Estimated by a model fitted to DFT

| Compound | Case | Theory | Remark | (+5/+4) thermodynamic transition level above the valence band edge [eV] |
|---|---|---|---|---|
| m-HfO2 | (Vac_{O} + N_{i}) complex | surrogate hybrid DFT (HSE06) | shallow levels aren't counted | 0.64 |